Machine-learning estimates, not calculations

| compound | space group | system | theory | result |
|---|---|---|---|---|
| alpha-Al2O3 | - | C occupying one O site in the first coordination shell of In at a site normally held by Al | estimated HSE06 | E_B (neutral) 0.4 eV |
| monoclinic HfO2 | - | complex of Sn in place of one Hf atom and an extra, interstitial H atom | estimated HSE06 | binding energy (positive if they attract) (Fermi level at the host's own trapped hole's level) 0.05 eV |
| monoclinic ZrO2 | P21/c | As_O-V_Zr complex | estimated HSE06 | binding energy (attraction positive) for As_O(+5) + v_Zr(0) → As_O–v_Zr(+5) 6.34 eV |